formula  functional  remark  ideal work of separation (W_sep) [J/m^2]
Li (110) in contact with V2C (110) (ζ-Fe2N structure)  ML-r²SCAN+rVV10  this method failed a lab check  2.23
V (110) in contact with MoB2 (10−14) (rhombohedral MoB2 structure)  ML-r²SCAN+rVV10  this method failed a lab check  5.12
Tl(0001) on Ti-ended Ti2SC(0001) (211 MAX structure)  ML-r²SCAN+rVV10  this method failed a lab check  2.44
Ru (0001) in contact with Mo-terminated Mo3Si (110) (A15 structure)  ML-r²SCAN+rVV10  this method failed a lab check  5.08
Ru (0001) in contact with CoSi2 (111) (fluorite structure)  ML-r²SCAN+rVV10  this method failed a lab check  4.46
Sr (001) in contact with Hf-terminated HfB2 (0001) (aluminium diboride structure)  ML-r²SCAN+rVV10  this method failed a lab check  1.71
Zn (0001) in contact with N-terminated MoN (11−20) (δ-MoN structure)  ML-r²SCAN+rVV10  this method failed a lab check  0.75
TiAl (101) in contact with Pt2Si (112) (ThH2 structure)  ML-r²SCAN+rVV10  this method failed a lab check  3.74
Y (0001) in contact with Mg-terminated KMgF3 (001) (cubic perovskite structure)  ML-r²SCAN+rVV10  this method failed a lab check  0.79
TiAl (101) in contact with B-terminated Ta2B (001) (CuAl2 structure)  ML-r²SCAN+rVV10  this method failed a lab check  4.37
Ni (111) in contact with NaCl (001) (rock salt structure)  ML-r²SCAN+rVV10  this method failed a lab check  0.47
Rh(001) on ZrN(001) (rock salt structure)  ML-r²SCAN+rVV10  this method failed a lab check  4.03
Be (0001) in contact with RuB2 (110) (ruthenium diboride structure)  ML-r²SCAN+rVV10  this method failed a lab check  3.39
Sr (001) in contact with CaMoO4 (001) (scheelite structure)  ML-r²SCAN+rVV10  this method failed a lab check  1.23
Cu(001) on Ti-ended Ti2GaC(0001) (211 MAX structure)  ML-r²SCAN+rVV10  this method failed a lab check  4.29
In (101) in contact with NaCl (110) (rock salt structure)  ML-r²SCAN+rVV10  this method failed a lab check  0.31
Ga(010) on Nb2C(01−11) (anti-CdI2 structure)  ML-r²SCAN+rVV10  this method failed a lab check  2.76
CoAl(110) on C(110) (diamond structure)  ML-r²SCAN+rVV10  this method failed a lab check  4.38
Cu(111) on Li2SiO3(100) (lithium metasilicate structure)  ML-r²SCAN+rVV10  this method failed a lab check  0.50
Bi (0001) in contact with LaAlO3 (11−20) (rhombohedral perovskite structure)  ML-r²SCAN+rVV10  this method failed a lab check  0.39
Pb (001) in contact with Bi2O3 (−101) (bismite structure)  ML-r²SCAN+rVV10  this method failed a lab check  0.36
CuZn (110) in contact with IrO2 (101) (rutile structure)  ML-r²SCAN+rVV10  this method failed a lab check  2.36
Fe (110) in contact with NaTaO3 (120) (orthorhombic perovskite structure)  ML-r²SCAN+rVV10  this method failed a lab check  1.42
K(110) on IrSi(010) (MnP structure)  ML-r²SCAN+rVV10  this method failed a lab check  1.49